Output of a DFT surrogate for known or invented materials (not calculations):

When 40.8Sc2O3–59.2HfO2 glass (mol%) is calculated with ML-r2SCAN (remark: a learned potential made the glass), the static k value is 20.

We ran ML-r2SCAN on 48.4ZrO2–44.1ZnO–7.5B2O3 glass (mol%) (remark: a learned potential made the glass) and found that its static k value is 18.

When amorphous Ir88B12 oxide is calculated with ML-r2SCAN (remark: a learned potential made the glass), the static k value is 13.

When Si0.7B0.23Al0.07O0.396N0.969 glass is calculated with ML-r2SCAN (remark: a learned potential made the glass), the static k value is 6.9.

When Ge50Si22Te18Se10 glass is calculated with ML-r2SCAN (remark: a learned potential made the glass), the static k value is 19.

We ran ML-r2SCAN on Sn16Mg4Se48Te32 glass (remark: a learned potential made the glass) and found that its static k value is 19.

We ran ML-r2SCAN on amorphous Si65B35 oxynitride with 17% N (remark: a learned potential made the glass) and found that its static k value is 4.1.

When As39Ge24Te37 glass is calculated with ML-r2SCAN (remark: a learned potential made the glass), the static k value is 21.